Estimates, from a fitted model

Table. ML-estimated volume per atom [Å³].
NaSeSO3F3: 14.75
Gd0.7Ce0.3Pd3B0.44: 16.15
V2S2PtH8C4: 10.78
SrBePO4F: 11.54
TbSnCuSe3: 23.8
Sm5Te6As3O7: 21.3
Na3PH6S7: 17.64
H6PdN4O4: 9.82
Hg2C2I4O3: 28.4
Cd2SrP2O8: 13.08
K7AsSe6: 33.3
LuTl2: 25.1
Cs3Na6Cr2Ge3Cl21: 26.9
Ca4BiIr3O12: 12.46
Ti4In6Ru7: 16.49
LiCaCO3F: 12.13